Task: estimate the ML-r²SCAN+U+rVV10 result for CaLa₂Br₈ (C2/m, monoclinic).
Answer: electron mass (along c) 9.4 m_e

Q: What does ML-r2SCAN give for LiSr₂TcN₄ (P2₁/m, monoclinic)?
A: The electron mass (along c) is 0.93 m_e.

Q: What does ML-r2SCAN give for Al2Cr4SiPdS11 (P-1)?
A: The electron mass (along c) is 3.3 m_e.

Q: What does ML-r2SCAN give for C₇H₃Li₂NO₄ (C2/c, monoclinic)?
A: The electron mass (along c) is 4.9 m_e.

Q: What does ML-r²SCAN+rVV10 give for Cs₂MnNiCl₆ (I4/mmm, tetragonal)?
A: The electron mass (along c) is 3.7 m_e.

Task: estimate the ML-r²SCAN+rVV10 result for Cs₄Mg₂Sb₂AsSe₂S (P1̄, triclinic).
Answer: electron mass (along c) 0.66 m_e

Q: What does ML-r²SCAN+rVV10 give for Rb₄Ta₂Se₁₁ (Pca2₁, orthorhombic)?
A: The electron mass (along c) is 1.30 m_e.

Q: What does ML-r²SCAN+rVV10 give for CsAgZnS2 (Cmme)?
A: The electron mass (along c) is 0.49 m_e.

Task: estimate the ML-r2SCAN result for Gd₂VSbO₈ (I4̄m2, tetragonal).
Answer: electron mass (along c) 1.71 m_e

Task: estimate the ML-r2SCAN result for MgZnS₂ (P4̄m2, tetragonal).
Answer: electron mass (along c) 0.253 m_e

Q: What does ML-r2SCAN give for BeTiO₃ (I4/mcm, tetragonal)?
A: The electron mass (along c) is 0.98 m_e.

Task: estimate the ML-r2SCAN result for K₂ReH₉ (P6̄2m, hexagonal).
Answer: electron mass (along c) 3.2 m_e

Task: estimate the ML-r²SCAN+rVV10 result for GaSCl (I2₁2₁2₁, orthorhombic).
Answer: electron mass (along c) 0.43 m_e

Task: estimate the ML-r²SCAN+rVV10 result for RbLi₂Sb (Pmmn, orthorhombic).
Answer: electron mass (along c) 0.255 m_e

Q: What does ML-r²SCAN+rVV10 give for AgGa₅S₈ (P4̄2m, tetragonal)?
A: The electron mass (along c) is 0.33 m_e.

Task: estimate the ML-r²SCAN+rVV10 result for K₆Sn₂GeH₁₈S₁₈ (R3̄, rhombohedral).
Answer: electron mass (along c) 0.80 m_e